Learned estimates of DFT results for materials that may not exist (not simulated directly).

When a single Zn ↔ In site swap in tetragonal La3Zn2In (P4/mmm, No. 123) (charge: 0) is calculated with ML-DFT (r2SCAN), the energy to exchange two nearby atoms is 0.11 eV.

We ran ML-hybrid DFT (HSE06) on a-Ga0.41S0.35As0.24 (remark: a learned potential made the glass) and found that its predicted gap without tail states is 2.41 eV.

When monoclinic La3UCo2S3O19 (P2_1, No. 4) is calculated with ML-r²SCAN+U, the hole mass is 20.2 m_e.

We ran ML-DFT (r2SCAN) on a-Ge0.42Al0.39Zr0.19O1.8 (remark: a learned potential made the glass) and found that its static dielectric constant is 10.4.

When monoclinic La4Nd6S9O6(010) surface (Cm, No. 8) is calculated with ML-r²SCAN+rVV10, the surface energy is 1.20 J/m2.

When cubic RbAt (Pm-3m, No. 221) is calculated with ML-r²SCAN+rVV10, the mean electron effective mass is 0.242 m_e.

We ran ML-r²SCAN+rVV10 on orthorhombic CoGe2(201) on top of tetragonal MgSb2O6(001) (remark: this method failed a lab check) and found that its work of separation is 2.18 J/m².

When orthorhombic Hf2Ir3In3(112) surface (Pmmm, No. 47) is calculated with ML-DFT (r2SCAN), the adsorption energy of CO by r2SCAN is -2.22 eV.

We ran ML-DFT (r2SCAN) on orthorhombic Sr2BaO3(010) surface (Pmmn, No. 59) (from the bulk band edges) and found that its ionization energy is 3.45 eV.

When BaCr2PaO8 (F222) is calculated with ML-r²SCAN+U, the predicted band gap is 0.45 eV.

When monoclinic NaMnMoO5 (Cm, No. 8) is calculated with ML-r²SCAN+U, the formation energy is -2.01 eV/atom.

When C10H10Cl4MnN2 (C2/c) is calculated with ML-r²SCAN+rVV10, the shear modulus is 8.1 GPa.